Output of a DFT surrogate for possibly hypothetical materials:

Within ML-r2SCAN, Rb$_2$Fe$_3$S$_4$ (Ibam) (remark: without LO-TO splitting) is found to have a highest-frequency Γ mode without LO–TO splitting of 341 1/cm.
Within ML-r2SCAN, CaMn$_2$O$_6$ (P-3m1) (remark: without LO-TO splitting) is found to have a highest-frequency Γ mode without LO–TO splitting of 711 1/cm.
Lu$_2$Ge$_2$O$_7$ (C2/m) was studied in ML-r2SCAN (remark: without LO-TO splitting), where its highest-frequency Γ mode without LO–TO splitting equals 950 1/cm.
Sr$_2$V$_2$ZnCrO$_9$ (P-1) was studied in ML-r²SCAN+U (remark: without LO-TO splitting), where its highest-frequency Γ mode without LO–TO splitting equals 849 1/cm.
Within ML-r2SCAN, Cr$_3$B$_2$ (P4/mbm) (remark: without LO-TO splitting) is found to have a highest-frequency Γ mode without LO–TO splitting of 751 1/cm.
Y$_4$In$_4$SnPbO$_{14}$ (Pmn2$_1$) was studied in ML-HSE06 (remark: without LO-TO splitting), where its highest-frequency Γ mode without LO–TO splitting equals 668 1/cm.
Be$_4$Fe$_3$Co$_2$Pt$_{15}$ (P4/mmm) was studied in ML-r2SCAN (remark: without LO-TO splitting), where its highest-frequency Γ mode without LO–TO splitting equals 431 1/cm.
Zn$_3$HfZr$_2$N$_6$ (P31m) was studied in ML-r²SCANh (remark: without LO-TO splitting), where its highest-frequency Γ mode without LO–TO splitting equals 718 1/cm.